These calculated values have been blurred a little, so none is exact

approximate HSE06 predicts that O on C's site next to O on C's site in C (Fd-3m) has an E_bind for O_C (q = -1) + O_C (q = -1) ⇌ (O_C–O_C) (q = -2) (positive = bound) of 3.88 eV. approximate HSE06 gives N vacancy in wurtzite AlN (P63mc) a charge-state transition level (1+/2+) referenced to the VBM of 0.65 eV. approximate HSE06 predicts that Cl_O in cuprite Cu2O (remark: the host may rearrange around Cl_O(-1)) has a charge-state transition level (1-/1+) referenced to the VBM of 1.8 eV. approximate HSE06 predicts that the S_O-F_i associate in m-HfO2 (remark: S_O–F_i(+5) can rearrange into a lower defect; the host may rearrange around S_O–F_i(+5); S_O–F_i(+5) may not be converged; S_O–F_i(+3) can rearrange into a lower defect; S_O–F_i can rearrange into a lower defect; the host may rearrange around S_O–F_i(+3)) has a charge-state transition level (3+/5+) referenced to the VBM of 1.69 eV. approximate HSE06 predicts that the As_N-V_N associate in wurtzite GaN has an E_bind for neutral pair from neutral constituents (positive = bound) of 0.82 eV. approximate r2SCAN gives diffusion of the Se_As-V_As complex in As1 Ga1 (F-43m) (zinc-blende, q=+2) (remark: The guest and the vacancy have formal charges of one sign, so they may repel, and be kept together only by the definition) a migration barrier for 3D percolation of 2.69 eV. approximate HSE06 gives the Ta_Zr-V_O associate in monoclinic ZrO2 an E_bind for Ta_Zr (q = 0) + V_O (q = 0) ⇌ (Ta_Zr–V_O) (q = 0) (positive = bound) of 0.43 eV. approximate HSE06 predicts that the Al_Zr-Ti_Hf associate in ordered Hf0.5Zr0.5O2 (Pc) (ordered alloy) (remark: the host may rearrange around Al_Zr–Ti_Hf(+2); the host may rearrange around Al_Zr(+1); the host may rearrange around Ti_Hf(+2)) has an E_bind for Fermi level at the host's own trapped hole's level (positive = bound) of -0.02 eV. approximate HSE06 gives the N_O-Zr_Sc associate in cubic Sc2O3 an E_bind for N_O (q = +2) + Zr_Sc (q = +1) ⇌ (N_O–Zr_Sc) (q = +3) (positive = bound) of -0.25 eV. approximate HSE06 predicts that the S_Si-O_i associate in diamond cubic Si has an E_bind for Fermi level at the valence band maximum (positive = bound) of 0.4 eV. approximate HSE06 predicts that the La_Zr-Y_Zr associate in zircon-type ZrSiO4 has a charge-state transition level (2-/1-) referenced to the VBM of 1 eV. approximate HSE06 gives the B_C-P_Si associate in 4H-SiC an E_bind for B_C (q = 0) + P_Si (q = +1) ⇌ (B_C–P_Si) (q = +1) (positive = bound) of 1.13 eV. approximate HSE06 gives Cu migration by the interstitial mechanism in ZnS (F-43m) (zinc-blende, charge +1) a migration barrier for 3D percolation of 0.36 eV. approximate HSE06 predicts that the C_S-C_S associate in molybdenite (MoS2) (P63/mmc) has an E_bind for C_S (q = -1) + C_S (q = -1) ⇌ (C_S–C_S) (q = -2) (positive = bound) of 0.98 eV. approximate r2SCAN gives diffusion of the Cl_O-V_O complex in O2 Ti1 (P42/mnm) (rutile, q=+3) a migration barrier for 3D percolation of 1.59 eV. approximate HSE06 gives the Hf_Y-H_i associate in bixbyite Y2O3 an E_bind for neutral pair from neutral constituents (positive = bound) of 3.64 eV. approximate HSE06 predicts that the La_Hf-La_Hf associate in hafnon (HfSiO4) has an E_bind for La_Hf (q = 0) + La_Hf (q = +1) ⇌ (La_Hf–La_Hf) (q = +1) (positive = bound) of -0.45 eV. approximate HSE06 predicts that the Ge_Al-Ge_Al associate in sapphire (Al2O3) (remark: some electrons of Ge_Al–Ge_Al(-4) may be the host's own; some electrons of Ge_Al(-3) may be the host's own) has an E_bind for Ge_Al (q = -3) + Ge_Al (q = -1) ⇌ (Ge_Al–Ge_Al) (q = -4) (positive = bound) of -0.56 eV. approximate HSE06 predicts that the Mo_W-H_i associate in 2H-WS2 (P63/mmc) has a charge-state transition level (1-/0) referenced to the VBM of 0.79 eV. approximate HSE06 gives the B_N-C_N associate in hexagonal BN (remark: B_N–C_N(-3) may not be converged) a charge-state transition level (3-/2-) under the CBM of 0.1 eV. approximate HSE06 predicts that the V_Si-O_i associate in beta-Si3N4 (remark: v_Si–O_i(-2) can rearrange into a lower defect; v_Si–O_i can rearrange into a lower defect; v_Si can rearrange into a lower defect) has an E_bind for V_Si (q = -2) + O_i (q = 0) ⇌ (V_Si–O_i) (q = -2) (positive = bound) of 1.56 eV. approximate HSE06 gives the B_Si-V_O associate in α-quartz SiO2 an E_bind for Fermi level in the middle of the gap (positive = bound) of 1.87 eV. approximate HSE06 gives the N_O-Sn_Ga associate in Ga1 In1 O4 Zn1 (P2/m) (ordered alloy) (remark: the host may rearrange around N_O–Sn_Ga(+3)) a charge-state transition level (1+/3+) referenced to the VBM of 0.66 eV. approximate HSE06 gives the Ga_Sb-Si_Sb associate in zinc-blende GaSb (F-43m) a charge-state transition level (2-/1-) referenced to the VBM of 0.2 eV.